Machine-learning estimates, not calculations

Calculations on Mo3Te4(01-12) (R-3) on ZrS(001) (P4/nmm) with estimated r2SCAN+rVV10 yield a work of separation per unit area of 0.49 J/m².
With estimated r2SCAN+rVV10, we obtain for Nd(0001) (P63/mmc) on LaRh2(100) (Fd-3m) a work of separation per unit area of 2.91 J/m².